# Approximate values from a learned model for known or invented materials (not calculations)

## Au$_{9}$Pt$_{3}$Ir$_{8}$La$_{6}$Ba$_{2}$ (space group P4/mmm, #123)
ML-r2SCAN meta-GGA results
mean acoustic wave velocity: 1.9 km s⁻¹

## ZnZr$_{2}$Y (space group Cmcm, #63)
ML-r2SCAN meta-GGA results
mean acoustic wave velocity: 2.6 km s⁻¹

## Rh$_{2}$Bi$_{2}$Al$_{2}$O$_{9}$ (space group P4/nmm, #129)
ML-r2SCAN meta-GGA results
mean acoustic wave velocity: 3.5 km s⁻¹

## Cr$_{4}$MgCa$_{6}$O$_{18}$ (space group P1, #1)
ML-r2SCAN+U results
mean acoustic wave velocity: 3.6 km s⁻¹

## PbCa$_{3}$P$_{3}$O$_{12}$ (space group Imma, #74)
ML-r2SCAN+U results
mean acoustic wave velocity: 3.6 km s⁻¹

## Sn$_{6}$Mo$_{2}$La (space group Immm, #71)
ML-r2SCAN meta-GGA results
mean acoustic wave velocity: 2.7 km s⁻¹

## Ruddlesden-Popper Zr$_{3}$Ba$_{4}$S$_{10}$ (space group I4/mmm, #139)
ML-r2SCAN+rVV10 results
mean acoustic wave velocity: 3.3 km s⁻¹

## W$_{5}$Si (space group P4/mmm, #123)
ML-r2SCAN meta-GGA results
mean acoustic wave velocity: 3.2 km s⁻¹

## ZnAl3 (space group R-3m)
ML-r2SCAN meta-GGA results
mean acoustic wave velocity: 3.5 km s⁻¹

## ZnSr$_{2}$Be$_{2}$Se$_{5}$ (space group I-4m2, #119)
ML-r2SCAN+rVV10 results
mean acoustic wave velocity: 2.8 km s⁻¹

## Ru$_{3}$Cu$_{10}$Fe$_{2}$Al$_{5}$C$_{5}$ (space group P4/mmm, #123)
ML-r2SCAN meta-GGA results
mean acoustic wave velocity: 3.9 km s⁻¹

## CoZn5 (space group Cmmm)
ML-r2SCAN meta-GGA results
mean acoustic wave velocity: 2.7 km s⁻¹

## RuCoTe$_{4}$ (space group P2$_{1}$/c, #14)
ML-r2SCAN meta-GGA results
mean acoustic wave velocity: 3.0 km s⁻¹

## HgAu$_{7}$ (space group P-6m2, #187)
ML-r2SCAN meta-GGA results
mean acoustic wave velocity: 1.11 km s⁻¹

## Co$_{2}$BeMgSr (space group I-4m2, #119)
ML-r2SCAN meta-GGA results
mean acoustic wave velocity: 2.9 km s⁻¹

## PtRh$_{2}$La$_{3}$ (space group P6$_{3}$/mcm, #193)
ML-r2SCAN meta-GGA results
mean acoustic wave velocity: 1.7 km s⁻¹

## LuCoSi (space group Pnma)
ML-r2SCAN meta-GGA results
mean acoustic wave velocity: 3.2 km s⁻¹

## Ca2V2P5Pd2WAu4 (space group P1)
ML-r2SCAN meta-GGA results
mean acoustic wave velocity: 2.3 km s⁻¹

## AlInPt$_{4}$Y$_{2}$ (space group P-3m1, #164)
ML-r2SCAN meta-GGA results
mean acoustic wave velocity: 2.2 km s⁻¹

## Na3CrF6 (space group P21/c)
ML-r2SCAN+U results
mean acoustic wave velocity: 3.3 km s⁻¹

## CrZrP$_{2}$O$_{8}$ (space group P2$_{1}$/m, #11)
ML-r2SCAN+U results
mean acoustic wave velocity: 3.5 km s⁻¹

## Ca2Sn3AuGa4 (space group Pnnm)
ML-r2SCAN meta-GGA results
mean acoustic wave velocity: 1.9 km s⁻¹

## HfC$_{2}$ (space group P6/mmm, #191)
ML-r2SCAN meta-GGA results
mean acoustic wave velocity: 4.0 km s⁻¹

## ZnAg$_{2}$GeTe$_{3}$Se (space group Cm, #8)
ML-r2SCAN+rVV10 results
mean acoustic wave velocity: 1.8 km s⁻¹

## Ta$_{5}$ZrC$_{2}$ (space group P4/mmm, #123)
ML-r2SCAN meta-GGA results
mean acoustic wave velocity: 3.1 km s⁻¹

## Co$_{5}$V$_{2}$Mn$_{3}$Te$_{16}$O$_{5}$ (space group P-1, #2)
ML-r2SCAN+U results
mean acoustic wave velocity: 1.8 km s⁻¹

## NbSi (space group Pnma, #62)
ML-r2SCAN meta-GGA results
mean acoustic wave velocity: 4.4 km s⁻¹

## Sn$_{7}$InAl$_{7}$Ca$_{16}$Ge (space group F-43m, #216)
ML-r2SCAN meta-GGA results
mean acoustic wave velocity: 3.2 km s⁻¹

## WSrS$_{4}$ (space group P2$_{1}$/c, #14)
ML-r2SCAN+rVV10 results
mean acoustic wave velocity: 1.8 km s⁻¹

## TiIn3SnPt2Se (space group Amm2)
ML-r2SCAN meta-GGA results
mean acoustic wave velocity: 2.2 km s⁻¹

## Ag$_{2}$ZrP$_{2}$ (space group I4/mmm, #139)
ML-r2SCAN meta-GGA results
mean acoustic wave velocity: 2.6 km s⁻¹

## Mn7FeCoGe4 (space group P42/mmc)
ML-r2SCAN meta-GGA results
mean acoustic wave velocity: 3.0 km s⁻¹